Estimated by a model fitted to DFT

Crystal & Space group & System & Functional & Remark & Result \\
\hline
Y3Al5O12 & Ia-3d & I migration by the interstitial mechanism, garnet, charge +3 & surrogate DFT-HSE06 & - & migration barrier 1.59 eV \\
polar orthorhombic HfO2 & Pca2_1, No. 29 & nitrogen–vacancy pair moving on the oxygen sublattice, charge state +1 & ML-estimated DFT-r2SCAN & - & migration barrier 1.24 eV \\
wurtzite AlN & - & iron-vacancy pair (Fe_Al–V_Al) & ML-estimated DFT-HSE06 & - & binding energy (positive if they attract) (between neutral defects) 0.27 eV \\
2H-WSe2 & - & germanium-indium pair (Ge_W–In_W) & ML-DFT-HSE06 & shallow levels aren't counted & transition level below conduction band (0/-1) 1.21 eV \\
Ge-I & - & lithium-lithium pair (Li_i–Li_i) & ML-estimated DFT-HSE06 & - & binding energy (positive if they attract) (Li_i(+1) + Li_i(+1) → Li_i–Li_i(+2)) -0.24 eV \\
rhombohedral LaAlO3 & - & lithium-carbon pair (Li_Al–C_i) & surrogate DFT-HSE06 & - & binding energy (positive if they attract) (Li_Al(0) + C_i(+4) → Li_Al–C_i(+4)) 1.64 eV \\
4H-SiC & - & oxygen-lithium pair (O_C–Li_i) & estimated DFT-HSE06 & - & binding energy (positive if they attract) (O_C(0) + Li_i(-1) → O_C–Li_i(-1)) 1.39 eV \\
zinc-blende InP & F-43m, No. 216 & interstitial sulfur diffusion, charge state +2 & ML-DFT-r2SCAN & - & migration barrier 1.23 eV \\
rutile GeO2 & P4_2/mnm, No. 136 & interstitial platinum diffusion, charge state +2 & ML-DFT-r2SCAN & - & migration barrier 1.13 eV \\
α-quartz SiO2 & P3_221, No. 154 & interstitial gallium diffusion, charge state +3 & ML-DFT-r2SCAN & - & migration barrier 0.19 eV \\
CaF2 & Fm-3m & B on Ca's site next to Mg on Ca's site & ML-predicted DFT-HSE06 & - & binding energy (positive if they attract) (B_Ca(+2) + Mg_Ca(+1) → B_Ca–Mg_Ca(+3)) -0.06 eV \\
tetragonal HfSiO4 & I4_1/amd, No. 141 & selenium-yttrium pair (Se_O–Y_Si) & surrogate DFT-HSE06 & shallow levels aren't counted & transition level above valence band (-1/-2) 7.18 eV \\
β-Ga2O3 & - & carbon-nitrogen pair (C_O–N_O) & ML-estimated DFT-HSE06 & - & binding energy (positive if they attract) (C_O(+3) + N_O(0) → C_O–N_O(+3)) 3.25 eV \\
anatase TiO2 & I4_1/amd, No. 141 & sodium-zinc pair (Na_Ti–Zn_Ti) & surrogate DFT-HSE06 & shallow levels aren't counted & transition level above valence band (0/-1) 1.14 eV \\
c-Si & - & gold-copper pair (Au_Si–Cu_i) & ML-DFT-HSE06 & - & binding energy (positive if they attract) (Fermi level at the valence band's top) 0.31 eV \\
zinc-blende ZnS & - & gallium-vacancy pair (Ga_Zn–V_Zn) & estimated DFT-HSE06 & - & binding energy (positive if they attract) (Fermi level at the conduction band's bottom) 0.46 eV \\
orthorhombic Si2N2O & Cmc2_1, No. 36 & interstitial hafnium diffusion, charge state 0 & ML-estimated DFT-r2SCAN & - & migration barrier 1.16 eV \\
monoclinic InGaZnO4 & P2/m, No. 10 & iron-lithium pair (Fe_Zn–Li_Ga), an ordered alloy & ML-DFT-HSE06 & - & binding energy (positive if they attract) (Fe_Zn(+1) + Li_Ga(-1) → Fe_Zn–Li_Ga(0)) 0.72 eV \\
hexagonal La2O3 & P-3m1, No. 164 & interstitial palladium diffusion, charge state +2 & ML-DFT-r2SCAN & - & migration barrier 1.52 eV \\
zinc-blende GaAs & F-43m, No. 216 & silicon-strontium pair (Si_As–Sr_Ga) & surrogate DFT-HSE06 & - & binding energy (positive if they attract) (between neutral defects) 0.67 eV \\
cubic BN & - & carbon-niobium pair (C_B–Nb_B) & ML-predicted DFT-HSE06 & - & binding energy (positive if they attract) (C_B(+1) + Nb_B(+2) → C_B–Nb_B(+3)) -1.22 eV \\
monoclinic HfZrO4 & Pc, No. 7 & arsenic-strontium pair (As_Zr–Sr_Zr), an ordered alloy & estimated DFT-HSE06 & - & binding energy (positive if they attract) (As_Zr(-1) + Sr_Zr(-2) → As_Zr–Sr_Zr(-3)) 0.07 eV \\
beta-Si3N4 & P63/m & Ca on Si's site next to a vacancy of N & ML-estimated DFT-HSE06 & shallow levels aren't counted & transition level above valence band (+2/+1) 0.28 eV \\
wurtzite BeO & P6_3mc, No. 186 & interstitial arsenic diffusion, charge state +1 & estimated DFT-r2SCAN & - & migration barrier 1.08 eV \\
ZnTe & F-43m & K on Zn's site next to P on Te's site & ML-DFT-HSE06 & - & binding energy (positive if they attract) (Fermi level at mid-gap) -0.12 eV \\
cubic Y2O3 & - & sulfur-scandium pair (S_O–Sc_Y) & surrogate DFT-HSE06 & - & binding energy (positive if they attract) (S_O(0) + Sc_Y(0) → S_O–Sc_Y(0)) 0.48 eV \\
monoclinic ZrO2 & P2_1/c, No. 14 & aluminum-barium pair (Al_Zr–Ba_Zr) & estimated DFT-HSE06 & shallow levels aren't counted & transition level above valence band (0/-1) 0.91 eV \\
C-type Sc2O3 & - & barium-vacancy pair (Ba_Sc–V_Sc) & surrogate DFT-HSE06 & - & binding energy (positive if they attract) (Ba_Sc(-1) + v_Sc(-2) → Ba_Sc–v_Sc(-3)) 0.78 eV \\
zinc-blende BAs & - & nitrogen-nitrogen pair (N_As–N_i) & surrogate DFT-HSE06 & shallow levels aren't counted & transition level above valence band (0/-1) 0.59 eV \\
zinc-blende ZnSe & - & magnesium-tin pair (Mg_Zn–Sn_Zn) & ML-estimated DFT-HSE06 & - & binding energy (positive if they attract) (Mg_Zn(0) + Sn_Zn(+2) → Mg_Zn–Sn_Zn(+2)) 0.09 eV \\
bixbyite In2O3 & - & arsenic-carbon pair (As_O–C_i) & ML-DFT-HSE06 & shallow levels aren't counted & transition level below conduction band (+7/+3) 2.06 eV \\
zinc-blende AlAs & F-43m, No. 216 & nitrogen-nitrogen pair (N_As–N_i) & ML-estimated DFT-HSE06 & - & binding energy (positive if they attract) (N_As(0) + N_i(+1) → N_As–N_i(+1)) 1.02 eV \\